Rough figures, taken from calculations and perturbed at random.

Method: approximate dielectric-dependent hybrid with spin–orbit coupling; property: conduction-band offset (BiYO$_3$ minus La$_{0.5}$Bi$_{0.5}$LuO$_3$); structure: the La$_{0.5}$Bi$_{0.5}$LuO$_3$/BiYO$_3$ interface, (001) orientation, at the in-plane lattice constant of La$_{0.5}$Bi$_{0.5}$LuO$_3$ (remark: this method failed a lab check: barrier for electrons); value: -0.18 eV.
In the case of the amorphous Ti$_{0.50}$(Si,Ge)0.50 contact to Si$_{0.5}$Ge$_{0.5}$ with Ge replaced by B at film site 3 (neighbouring atoms 4 Ti and 3 Si, wide sample 3), the dopant segregation energy referenced to the bulk from approximate r2SCAN (VASP, unrelaxed) is -0.92 eV.
The approximate HSE06 value of the migration energy barrier along the [0 1 0] direction for vacancy-mediated Ge diffusion on the Ga sublattice in gallium sesquioxide (C2/m, β-phase, -2 charge state) is about 3.33 eV.
Within approximate r²SCAN, the (+5/+7) charge transition level above the VBM for a C dopant on an O site complexed with a Hf dopant on an In site in bixbyite diindium trioxide (Ia$\bar{3}$) (remark: C_O–Hf_In(+7) may not be converged; the host may rearrange around C_O–Hf_In(+5); C_O–Hf_In(+5) may not be converged) comes to 0.20 eV.
For a system consisting of Tl in place of Ge or Si at the interface of Si0.75Ge0.25 on Si(001) (0.84×10¹⁴ per cm²) (remark: the alloy is an ordered stand-in), the approximate r²SCAN interfacial segregation energy relative to bulk Si$_{0.75}$Ge$_{0.25}$ is about 0.0 eV.
For Sn_Si at the GaP/Si(001) heterointerface (1.69×10¹⁴ per cm²), the approximate r²SCAN change in the band offsets of GaP relative to Si is 0.03 eV.
Estimated (-1/0) charge transition level below the CBM for Si on the C site complexed with a C monovacancy in 4H-carborundum (remark: Si_C–v_C can rearrange into a lower defect) (approximate HSE06): 0.13 eV.
The approximate r2SCAN+rVV10 data give the work of separation for Fm-3m NaF(100) on Pa-3 MgTe2(100) as 0.61 J/m^2.
Note that the approximate r²SCAN unrelaxed work of separation for the interface between Mo$_3$Cd and a-HfO$_2$ (remark: a learned potential made the glass) is about 1.68 J/m^2.
Density functional theory with approximate HSE06 with spin–orbit coupling puts the electron barrier height shift for Se substituting for Ge in plane 4 (site 3, 1 Ge and 3 Si neighbors) at the a-Ti$_{0.33}$(Si,Ge)0.67/Si$_{0.5}$Ge$_{0.5}$ interface, sample 4 at -0.42 eV.
In the case of N on O's site next to a vacancy of O in β-Ga2O3 (C2/m), the binding energy of the complex (Fermi level at the host's own trapped hole's level, energy released on pairing) from approximate HSE06 is about -2.91 eV.
Evaluating the (-2/-1) charge transition level below the CBM for a Mg dopant on a Si site complexed with Si on the N site in β-trisilicon tetranitride (P6$_3$/m) with approximate HSE06 gives 1.39 eV.
For a system consisting of a Ca dopant on an Al site complexed with a Li dopant on an Al site in 2H-aluminium nitride (remark: the host may rearrange around Ca_Al–Li_Al(+2)), the approximate HSE06 binding energy of the complex (Fermi energy at the valence band edge, energy released on pairing) is about 0.93 eV.
Approximate r²SCAN predicts the migration energy barrier along the [0 1 0] direction for Pd migration by the interstitial mechanism in Ga2O3 (C2/m, β-phase, charge +2) to be about 1.3 eV.
Applied to the Al$_{0.25}$Ga$_{0.75}$As/GaAs(001) heterostructure with an interfacial As atom replaced by Se (1.56×10¹⁴ per cm²), approximate r²SCAN gives the interfacial segregation energy relative to bulk GaAs as about -0.11 eV.
Method: approximate r²SCAN; property: dopant energy in bulk Ge relative to bulk Si$_{0.25}$Ge$_{0.75}$; structure: lead replacing germanium or silicon at the interface between the Ge layer and the Si$_{0.25}$Ge$_{0.75}$(001) substrate (1.59×10¹⁴ per cm²) (remark: the alloy is an ordered stand-in); value: about -0.1 eV.
Density functional theory with approximate HSE06 puts the (-2/-1) charge transition level above the VBM for Li on Ga's site next to Sc on Ga's site in wurtzite GaN (P63mc) at 0.75 eV.
